Learned estimates of DFT results for materials that may not exist:

CoSc$_{3}$ (No. 225), Co and Sc on each other's sites, charge: 0 by ML-r2SCAN → antisite pair formation energy (nearby sites) 1.89 eV
Bi$_{2}$Pb$_{2}$O$_{7}$ (No. 63), Pb and Bi on each other's sites, charge: 0 by ML-r2SCAN → antisite pair formation energy (nearby sites) 0.18 eV
TaMgN$_{2}$ (No. 123), Mg and Ta on each other's sites, charge: 0 by ML-r2SCAN → antisite pair formation energy (nearby sites) -0.38 eV
NiZnGe (No. 129), Zn and Ni on each other's sites, charge: 0 by ML-r2SCAN → antisite pair formation energy (nearby sites) 0.89 eV
Al$_{2}$ZnPd$_{2}$ (No. 127), Pd and Al on each other's sites, charge: 0 by ML-r2SCAN → antisite pair formation energy (nearby sites) 1.53 eV
Ni$_{3}$LaSi (No. 99), Si and Ni on each other's sites, charge: 0 by ML-r2SCAN → antisite pair formation energy (nearby sites) 1.17 eV
Ga$_{4}$PtMg (No. 140), Mg and Pt on each other's sites, charge: 0 by ML-r2SCAN → antisite pair formation energy (nearby sites) 1.42 eV
IrSb (No. 194), Ir and Sb on each other's sites, charge: 0 by ML-r2SCAN → antisite pair formation energy (nearby sites) 3.64 eV